Predictions of a model fitted to DFT (not first-principles results).

At the ML-HSE06 on a learned potential's paths level, strontium diffusing interstitially in tetragonal Tl2Sr3O6 [I4/mmm, #139] (ion charge: 2, path: the easiest) shows a migration energy barrier of 0.54 eV. According to ML-r²SCAN+U on a learned potential's paths, barium diffusing interstitially in melilite-type CuBa2Ge2O7 (ion charge: 2, path: the easiest) has a migration energy barrier of 0.65 eV. According to ML-r²SCAN on a learned potential's paths, zinc vacancy migration in tetragonal ZnP2 [P43212, #96] (ion charge: 2, path: the easiest) has a migration energy barrier of 1.24 eV. According to ML-r²SCAN on a learned potential's paths, oxygen vacancy migration in rhombohedral YSc3O6 [R-3, #148] (ion charge: -2, path: the easiest) has a migration energy barrier of 0.80 eV. At the ML-r²SCAN on a learned potential's paths level, carbon vacancy migration in orthorhombic Y4CTe3 [Cmmm, #65] (path: the easiest) shows a migration energy barrier of 2.60 eV. According to ML-r²SCAN on a learned potential's paths, titanium diffusing interstitially in fcc Ti (path: the easiest) has a migration energy barrier of 0.24 eV. According to ML-r²SCAN on a learned potential's paths, copper vacancy migration in rhombohedral SnCuCaSb2O9 [R-3, #148] (ion charge: 2, path: the easiest) has a migration energy barrier of 2.15 eV. According to ML-HSE06 on a learned potential's paths, Y migration by the vacancy mechanism in YGaMoO6 [P212121] (charge: 2, path: the easiest) has a migration energy barrier of 2.59 eV.